Surrogate-model predictions

According to surrogate r2SCAN+rVV10, cubic thorium mononitride (100) covered by hexagonal Ti₂InN(0001) has a work of separation of 2.39 J/m².